# A fitted model's guesses (not calculations)

At the ML-r2SCAN and r2SCAN+rVV10 level, NaC3O3N3H3Cl [R3m] shows an electronic permittivity of 2.49.
At the ML-r2SCAN with hybrid band edges level, the a-Y0.8Er0.2O1.5/4H-SiC interface (remark: a learned potential made the glass; this method failed a lab check; 4f levels left out) shows an electron barrier of -0.16 eV.